{"compound": "Si4ON4", "space_group": "Pmc21", "system": "(010) surface", "method": "ML-DFT (r2SCAN)", "valence band maximum below the vacuum level [eV]": 6.33}
{"compound": "Mg2V2S7", "space_group": "C2/c", "system": "(011) surface", "method": "ML-r2SCAN+U+rVV10", "valence band maximum below the vacuum level [eV]": 6.61}
{"compound": "Sr7Sc2O10", "space_group": "C2/m", "system": "(11-1) surface", "method": "ML-DFT (r2SCAN)", "valence band maximum below the vacuum level [eV]": 3.83}
{"compound": "La2WO6", "space_group": "P2/c", "system": "(013) surface", "method": "ML-r2SCAN+rVV10", "valence band maximum below the vacuum level [eV]": 6.33}